Machine-learning estimates, not calculations

Within ML-predicted r2SCAN+rVV10, a Cu3Au(111) (Pm-3m)/InTe(111) (Fm-3m) stack is found to have a work of separation of 1.51 J/m².
Within ML-predicted r2SCAN+rVV10, a W(111) (Im-3m)/NbPd3(001) (I4/mmm) stack is found to have a work of separation of 4.89 J/m².
Within ML-predicted r2SCAN+rVV10, a Ba4As2O(101) (I4/mmm)/CuBS2(103) (I-42d) stack is found to have a work of separation of 1.27 J/m².
Within ML-predicted r2SCAN+rVV10, an Al2O3(01-12) (R-3c)/PtS(001) (P42/mmc) stack is found to have a work of separation of 0.6 J/m².